Estimated by a model fitted to DFT

Within ML-predicted r2SCAN+rVV10, Pnma YCuS2(100) on I-42d CaGeN2(001) is found to have a W_sep of 1.2 J m⁻².

tetragonal GeO2 (100) covered by Nb2C (100) was studied in ML-predicted r2SCAN+rVV10 (remark: this method failed a lab check: work of separation), where its W_sep equals 2.6 J m⁻².